Machine-learning estimates, not calculations

| compound | functional | remark | result |
|---|---|---|---|
| cubic ErAs (100) grown on hexagonal Ti (101̄0) | ML-r²SCAN+rVV10 | - | work of separation (WoS) 2.5 J m⁻² |
| cubic PbTe (100) grown on tetragonal NiSi₃P₄ (100) | ML-r²SCAN+rVV10 | - | work of separation (WoS) 0.5 J m⁻² |
| Cd(0001) on TiN(001) (rock salt structure) | ML-r²SCAN+rVV10 | this method has passed no lab check, and failed one on pairs that react | interfacial cleavage energy 0.9 J m⁻² |
| hexagonal PtSn (101̄0) grown on cubic Co₂MnGe (110) | ML-r²SCAN+rVV10 | - | work of separation (WoS) 2.6 J m⁻² |
| P2/c GdTaO4(010) on I4/mmm RbAgO(110) | ML-r²SCAN+rVV10 | - | work of separation (WoS) 0.6 J m⁻² |
| tetragonal Ir₃Si (101) grown on orthorhombic IrGe (001) | ML-r²SCAN+rVV10 | - | work of separation (WoS) 3.5 J m⁻² |
| hexagonal YSi₂ (101̄1) grown on cubic K₂O (111) | ML-r²SCAN+rVV10 | this method failed a lab check: work of separation | work of separation (WoS) 0.4 J m⁻² |
| cubic YbHg (110) grown on tetragonal CuInSe₂ (101) | ML-r²SCAN+rVV10 | this method failed a lab check: work of separation | work of separation (WoS) 1.8 J m⁻² |
| interface between Pd (001) and CoSi (110) | ML-r²SCAN+rVV10 | this method has passed no lab check, and failed one on pairs that react | interfacial cleavage energy 3.9 J m⁻² |
| cubic NaBr (110) grown on cubic BN (110) | ML-r²SCAN+rVV10 | - | work of separation (WoS) 0.3 J m⁻² |
| tetragonal Nb₅Si₃ (101) grown on tetragonal TiAl (101) | ML-r²SCAN+rVV10 | - | work of separation (WoS) 3.7 J m⁻² |
| TaN (101̄1) (P6̄2m) grown on cubic TmAu (110) | ML-r²SCAN+rVV10 | - | work of separation (WoS) 2.8 J m⁻² |